Learned estimates of DFT results for known or invented materials:

ML-DFT (r2SCAN) run on Co6Zn9Mg6Y11 (P21/c) finished: bulk resistivity at room temperature = 128 micro-ohm cm
ML-DFT (r2SCAN) run on V2CS (I-4) finished: formation enthalpy = -0.72 eV per atom